Al21In3Ge40S8 (P42/mmc)
functional: ML-r²SCAN
interband ε2 (1.25 eV): 7.2

orthorhombic In5Zn2Y (Immm)
functional: ML-r²SCAN
interband ε2 (1.25 eV): 60

Ba2Pd4SnGe3 (P-4m2)
functional: ML-r²SCAN
interband ε2 (1.25 eV): 27.0

BaSc6In2CuAsPd9 (P3m1)
functional: ML-r²SCAN
interband ε2 (1.25 eV): 22.2

SrMgNi2Si (P4/nmm)
functional: ML-r²SCAN
interband ε2 (1.25 eV): 18.8

hexagonal YPdZr (P-62m)
functional: ML-r²SCAN
interband ε2 (1.25 eV): 29.0

tetragonal Ag12Ba (I4/mmm)
functional: ML-r²SCAN
interband ε2 (1.25 eV): 25.5

hexagonal Si3Ni2In3 (P-62m)
functional: ML-r²SCAN
interband ε2 (1.25 eV): 44.9

tetragonal Al4ZnY5 (P4/mmm)
functional: ML-r²SCAN
interband ε2 (1.25 eV): 28.6

Li4Sn3 (P312)
functional: ML-r²SCAN
interband ε2 (1.25 eV): 19.4

rhombohedral Ga4PdRh2Y (R-3m)
functional: ML-r²SCAN
interband ε2 (1.25 eV): 24.1

hexagonal In6Pt4Ca (P-6m2)
functional: ML-r²SCAN
interband ε2 (1.25 eV): 33.4